Estimated by a model fitted to DFT

formula, theory, remark, work of separation [J m-2]
Cmcm YGe3(010) on Cmc21 BaZnF4(110), ML-r2SCAN+rVV10, this method failed a lab check: work of separation, 2.06
Ir2Si(001)/NdRhO3(100), ML-r2SCAN+rVV10, this method failed a lab check: work of separation, 2.93